Rough figures, taken from calculations and perturbed at random.

Approximate DFT-r2SCAN puts the energy change on moving the impurity from the main interface site to the Si site in the bulk of Si₀.₇₅Ge₀.₂₅ for Sb in place of Ge or Si at the interface of Si on Si0.75Ge0.25(001) (1.66×10¹⁴ per cm²) (remark: the alloy is an ordered stand-in) at about 0.11 eV.
As for Cl_i at the AlAs/GaAs(001) heterointerface (1.56×10¹⁴/cm²), the energy change on moving from the main interface site to an interstitial site in the interface with approximate DFT-r2SCAN comes out at 0.11 eV.
The E(Si site, 6th atomic layer of Si₀.₂₅Ge₀.₇₅) − E(main interface site) that approximate DFT-r2SCAN assigns to Ga_Ge or Ga_Si at the Ge/Si₀.₂₅Ge₀.₇₅(001) heterointerface (1.59×10¹⁴/cm²) (remark: the alloy is an ordered stand-in) is about 0.03 eV.
In approximate DFT-r2SCAN, the energy change on moving from the main interface site to an interstitial site in the interface associated with Br as an interstitial at the interface of Si0.5Ge0.5 on Si(001) (1.69×10¹⁴ per cm²) (remark: the alloy is an ordered stand-in) is 0.02 eV.
Approximate DFT-HSE06 | Te in place of Sb at the interface of InAs on GaSb(001) (1.33×10¹⁴ per cm²) | relative energy ΔE at the substitutional Sb site in the third atomic layer of GaSb (main interface site taken as zero) | about 0.1 eV
Estimated interstitial energy in the silicon interior with respect to the main interface site for the sodium interstitial defect at the interface formed by Si₀.₅Ge₀.₅ on the (001) face of silicon (1.69×10¹⁴/cm²) (remark: the alloy is an ordered stand-in) (approximate DFT-HSE06): 0.2 eV.
For the energy at the Ge site in the second atomic layer of Si₀.₅Ge₀.₅ relative to the main interface site for S replacing Ge or Si at the interface between Si₀.₅Ge₀.₅ and the Si(001) substrate (1.69×10¹⁴/cm²) (remark: the alloy is an ordered stand-in), the approximate DFT-r2SCAN value is about 0.03 eV.
The predicted energy difference, bulk interstitial in In₀.₅Ga₀.₅As minus principal interface site for Cu as an interstitial at the interface of In0.5Al0.5As on In0.5Ga0.5As(001) (1.44×10¹⁴ per cm²), using approximate DFT-r2SCAN, is -0.06 eV.
For Br as an interstitial at the interface of Si0.5Ge0.5 on Si(110) (1.19×10¹⁴ per cm²) (remark: another sort of site lies lower; the alloy is an ordered stand-in), we find the approximate DFT-r2SCAN energy change on moving the impurity from the main interface site to the Ge site in the bulk of Si₀.₅Ge₀.₅ to be about -0.2 eV.
The value we adopt for the approximate DFT-HSE06 energy at the Si site in the second atomic layer of Si₀.₅Ge₀.₅ relative to the main interface site of Al replacing Ge or Si at the interface between Si₀.₅Ge₀.₅ and the Si(001) substrate (1.69×10¹⁴/cm²) (remark: the alloy is an ordered stand-in) is -0.06 eV.
For C incorporated on Ge or Si sites at the boundary between the Ge layer and the underlying Si(111) (1.95×10¹⁴/cm²), the ΔE vs. main interface site (Si site, Si interior) expected from approximate DFT-HSE06 is about 0.15 eV.
